Surrogate-model predictions for real and hypothetical materials (not first-principles results):

Task: estimate the ML-r2SCAN+rVV10 result for LiBSe2 (I-42d) (at 300 K).
Answer: isochoric heat capacity 1.93 MJ/(m³ K)

Task: estimate the ML-r²SCAN result for monoclinic Na2Li3Ca3AlTe2As6 (C2) (at 300 kelvin).
Answer: isochoric heat capacity 1.66 MJ/(m³ K)

Task: estimate the ML-r2SCAN+rVV10 result for CaSb2Br12 (P-1) (at 300 K).
Answer: isochoric heat capacity 1.23 MJ/(m³ K)

Q: What does ML-r²SCAN give for rhombohedral Ba3SeO6 (R-3) (at 300 kelvin)?
A: The isochoric heat capacity is 2.02 MJ/(m³ K).